Estimates, from a fitted model

Columns: ML-estimated band-gap energy [electron volts]; ML-estimated volume per atom [Å³]; ML-estimated thermal conductivity κ [W/m·K]
In2NbLiN4 is 2.5 13.97 9.6
Sn0.9Ge0.1Se is 0.8 26.7 0.90
FeSb0.5P0.5S is 0.21 15.01 8.9
CrBr2.76Cl0.24 is 1.6 25.8 1.29
W0.08Te0.92O3 is 3.2 11.71 16.3
R-3 FeNaC6Br3O3 is 3.2 21.4 2.14
CoZnGe2N4 is 2.5 11.40 12.7
Tl2In2SeO3 is 1.9 20.4 1.31
Ca3BaTe3S7 is 1.9 26.2 1.01
AgTa2SbS5 is 0.8 20.6 1.38
MgGe0.96Si0.04N2 is 4.2 11.69 19.4
Cmcm CsPrZnTe2.85S0.15 is 1.8 36.6 0.67
KLaCr2As2Se8 is 0.9 24.9 0.74
Ga4Li9P7 is 2.1 16.61 5.3
ZnPrNaTe3 is 1.5 31.1 0.80
Cu0.45Ag0.05GePb1.75S4 is 1.6 23.6 0.59